Estimated by a model fitted to DFT

crystalline InGaZnO4, with Ga and Zn ordered in rows, nearest-neighbor pair of Cd at an In site and As substituting for O
functional: ML-HSE06
remark: shallow levels aren't counted
position of the +2/+1 level above the VBM: 1.77 eV

α-quartz SiO2 [P3221], Si atom at an interstitial site next to a Si atom at an interstitial site
functional: ML-estimated HSE06
remark: shallow levels aren't counted
ε(+4/+2) referenced to the valence band edge: 2.08 eV